orthorhombic CuOsLa2Ge4 (Amm2) by ML-r²SCAN -> estimated energy gap including spin-orbit interaction 0.00 eV
Pnma TiSi(001) deposited on P2_1/m HfSe3(001) by ML-r²SCAN+rVV10 -> minimum distance across the interface d_min 2.48 Å
Zr10ZnCuSb6 (Pnma) by ML-r²SCAN -> Debye temperature from the first moment of the phonon density of states 285 K
tetragonal Ni2Pt7Ti (I4/mmm) by ML-r²SCAN -> product of resistivity and electron mean free path along the most favourable axis 10.9 ×10⁻¹⁶ Ω m²
trigonal Rh5LaSrAs2 (P3m1) by ML-r²SCAN -> product of resistivity and electron mean free path along the most favourable axis 17.3 ×10⁻¹⁶ Ω m²
monoclinic Zr2Ca4Cs2O2F19 (Cm) by ML-r²SCAN shifted to the HSE06 gap -> Δn (long-wavelength limit) 0.143
monoclinic Ag2P7 (C2/m) by ML-r²SCAN -> Froehlich coupling parameter of the electron polaron 0.068
MnRu3Al2 (Cmmm) by ML-r²SCAN -> mean atomic volume 13.2 A^3/atom
monoclinic Hg2Ga6Mg4Se15 (P2_1) by ML-r²SCAN+rVV10 -> c-axis electron effective mass 0.213 mₑ
Pnma CaSnO3(010) deposited on Pm-3m SrTiO3(110) by ML-r²SCAN+rVV10 -> minimum distance across the interface d_min 1.96 Å
orthorhombic Ga2MgGeP4 (Pbcm) by ML-r²SCAN -> highest LO frequency of the IR-active modes 422 cm⁻¹
cubic AlIrFeZr (F-43m) by ML-r²SCAN+rVV10 shifted to the HSE06 gap -> photon energy at which the direct absorption coefficient reaches 1 μm⁻¹ 1.31 eV
triclinic SnCrO3 (P1) by ML-r²SCAN+U shifted to the HSE06 gap -> maximum theoretical PV efficiency for a 0.5-micrometer-thick absorber (direct absorption only) 12.5 %
orthorhombic Ru3Ti3Ge2B (Pmn2_1) by ML-r²SCAN -> RMS Fermi velocity 3.01 ×10⁵ m/s
NaNiS2 (C2/m), at 300 K by ML-r²SCAN+U -> c-axis lattice thermal conductivity 2.53 W m⁻¹ K⁻¹
P-3m1 HfSe2(0001) contacted by I4/mmm TiAl3(001) by ML-r²SCAN+rVV10 with HSE06 band edges (remark: this method failed a lab check) -> Schottky barrier Φp 0.84 eV